Machine-learning estimates, not calculations

Compound & Method & Remark & Ideal work of separation (W_sep) [J/m²] \\
\hline
Pnma Pt3Ge2(001) on Fm-3m Pd(111) & ML-predicted r²SCAN+rVV10 & - & 2.82 \\
Pm-3n Nb3Au(100) on C2221 Y3TaO7(010) & ML-predicted r²SCAN+rVV10 & this method failed a lab check: work of separation & 1.89 \\
rhombohedral GaF3(0001)/rhombohedral KLaTe2(0001) stack & ML-predicted r²SCAN+rVV10 & - & 0.71 \\
Pnnm FeP2(101) on Cmc21 Cs2Se3(010) & ML-predicted r²SCAN+rVV10 & - & 0.58 \\
hexagonal ZrNi3(10-10)/tetragonal TiAlN2(001) [rock salt (100)] stack & ML-predicted r²SCAN+rVV10 & - & 3.43 \\
Fd-3m Si(100) on Fm-3m NaCl(110) & ML-predicted r²SCAN+rVV10 & - & 0.52 \\
Fm-3m YP(100) on I-42d MgGeP2(110) & ML-predicted r²SCAN+rVV10 & this method failed a lab check: work of separation & 0.94 \\
tetragonal AgGaTe2(110)/rhombohedral Sr2NI(10-14) stack & ML-predicted r²SCAN+rVV10 & - & 0.67 \\
monoclinic Pb2O3(10-2)/tetragonal ZnF2(101) stack & ML-predicted r²SCAN+rVV10 & - & 0.66 \\
P4/nmm SrHBr(001) on I-42d MgGeP2(001) & ML-predicted r²SCAN+rVV10 & - & 0.36 \\
rhombohedral B(01-12)/trigonal CdAs2O6(10-10) stack & ML-predicted r²SCAN+rVV10 & - & 5.11 \\
P6/mmm ThIr5(10-10) on P-1 Te3SeO8(001) & ML-predicted r²SCAN+rVV10 & this method failed a lab check: work of separation & 2.04 \\
P4/mmm FePt(001) on Fd-3m YNi2(111) & ML-predicted r²SCAN+rVV10 & - & 3.52 \\
P63/mmc Ti(0001) on P42/mnm TaO2(100) & ML-predicted r²SCAN+rVV10 & - & 4.27 \\
cubic ZrRh3(100)/cubic CdF2(111) stack & ML-predicted r²SCAN+rVV10 & this method failed a lab check: work of separation & 1.61 \\
cubic V3Ge(110)/tetragonal Co2B(101) stack & ML-predicted r²SCAN+rVV10 & - & 5.73 \\